Estimates, from a fitted model

Columns: ML-estimated fundamental gap [electron-volts]; ML-estimated Debye temperature [kelvin]; ML-estimated bulk modulus [GPa]
BaCr2Mo5O14 | 0.85 484 161
Li2CdSiSe4 | 2.82 235 42.8
ScC3.8Re0.2NO10 (P6222) | 3.40 320 27.2
Au5Cd8FO15 | 2.14 255 113
Li16Sb2N8O | 3.03 626 67
As2BaLi2MgO8 | 5.60 444 71
AuCl0.9F0.1 | 2.75 80.8 19.6
DyS2 | 1.98 312 90
Br2.2CsI0.8Pb | 2.22 115 13.8
Lu4NiS4Te6Y2 | 0.53 210 52
AsCl2La3Se5 | 2.15 224 47.1
Sm2Co0.25Zn0.75S2O14Te2 | 3.58 318 51
Li2TeSeO6 (P21/c) | 4.29 373 51
LiPrTe2 (R-3m, rhombohedral) | 1.64 198 32.9
Al0.3Bi1.7Te3 | 0.26 157 37.3
FN4SiY3 | 3.46 511 154
Rb3Bi2Cl9 | 3.02 157 15.3
Gd0.74Tm0.26VO4 | 3.63 400 126
BiSeCl0.94I0.06O3 | 3.23 213 39.3
Be4O7TaTl | 4.26 491 125
Se15Sr5Ta4 | 1.05 181 46.9
Ba2CdLa2O6 | 4.14 311 93
ClEuO2Sr (Cmcm, orthorhombic) | 2.90 296 71
SrYCuSe3 | 2.10 238 52
Fe0.7Mn0.3I2 | 4.30 132 18.7
B0.7Al0.3VO4 | 2.97 508 57
NaO2P | 5.66 392 35.8
Ga6Sb10Sn | 0.54 232 50
CsZr1.21W0.79O6 (Fd-3m) | 3.57 350 106
O7RbSe2Ta | 4.50 264 29.9
GeIn7LiNd2S16 | 2.15 260 57
AgCaLaO3 | 3.57 321 91